rhombohedral BiPt<sub>8</sub>Sc<sub>3</sub> in #160
functional: ML-r²SCAN
root mean square (RMS) electron velocity on the Fermi surface: 2.8 ×10⁵ m/s

hexagonal Ti<sub>4</sub>SbIr<sub>3</sub> in #194
functional: ML-r²SCAN
root mean square (RMS) electron velocity on the Fermi surface: 2.4 ×10⁵ m/s

rhombohedral GaIr<sub>8</sub>Y<sub>3</sub> in #160
functional: ML-r²SCAN
root mean square (RMS) electron velocity on the Fermi surface: 2.4 ×10⁵ m/s

Y6Bi5Ge in C2/m
functional: ML-r2SCAN+rVV10
root mean square (RMS) electron velocity on the Fermi surface: 6.4 ×10⁵ m/s

hexagonal NiHfAs in #189
functional: ML-r²SCAN
root mean square (RMS) electron velocity on the Fermi surface: 2.8 ×10⁵ m/s

rhombohedral Fe<sub>17</sub>Ta<sub>2</sub>C<sub>3</sub> in #166
functional: ML-r²SCAN
root mean square (RMS) electron velocity on the Fermi surface: 2.0 ×10⁵ m/s

trigonal CrZn<sub>21</sub>Mn<sub>7</sub>Ta<sub>7</sub> in #156
functional: ML-r²SCAN
root mean square (RMS) electron velocity on the Fermi surface: 2.2 ×10⁵ m/s

Hf5Y4Pt in P4/mmm
functional: ML-r²SCAN
root mean square (RMS) electron velocity on the Fermi surface: 2.9 ×10⁵ m/s

rhombohedral In<sub>6</sub>Zn<sub>7</sub>Ti<sub>9</sub>Sc<sub>6</sub> in #160
functional: ML-r²SCAN
root mean square (RMS) electron velocity on the Fermi surface: 1.8 ×10⁵ m/s

Mg6AlBi in P4/mmm
functional: ML-r²SCAN
root mean square (RMS) electron velocity on the Fermi surface: 10 ×10⁵ m/s

Sm3Ti10Mn9B18 in P6/mmm
functional: ML-r²SCAN
root mean square (RMS) electron velocity on the Fermi surface: 2.1 ×10⁵ m/s

orthorhombic In<sub>3</sub>Zn in #63
functional: ML-r²SCAN
root mean square (RMS) electron velocity on the Fermi surface: 13 ×10⁵ m/s